Neural-network predictions for possibly hypothetical materials:

At the ML-r2SCAN level, Rb2ReB4O11 (Pmc21) shows a bulk modulus of 30.8 GPa. At the ML-r2SCAN+rVV10 level, Sc₂Th₄SnSe₁₂ (scandium thorium tin selenide) (P3̄1m) shows a predicted band gap of 1.63 eV. At the ML-r2SCAN level, a neutral sulfur monovacancy in HgGaZn₃S₄O₉ (Pna2₁) (S-rich growth conditions) shows a defect formation energy of 0.89 eV. According to ML-r2SCAN+rVV10, bilayer Al₂Ge₄O₁₁ (remark: this method failed a lab check) has a work of separation of 0.335 J/m².